Surrogate-model predictions for possibly hypothetical materials (not simulated directly).

When single-layer MoSe$_{2}$/Cu(100) is calculated with ML-r2SCAN+rVV10, the ideal work of separation (unrelaxed) is 1.0 J m⁻².
When single-layer PtTe$_{2}$/As(0001) is calculated with ML-r2SCAN+rVV10, the ideal work of separation (unrelaxed) is 0.3 J m⁻².
We ran ML-r2SCAN+rVV10 on Cd(0001) on Sc2Si2O7(111) (thortveitite structure) (remark: this method failed a lab check) and found that its work of interfacial separation per unit area is 0.4 J m⁻².
When C$_{22}$H$_{18}$N$_{4}$O$_{4}$ (space group P$\bar{1}$, No. 2) is calculated with ML-r2SCAN+rVV10, the effective mass of electrons is 6 m0.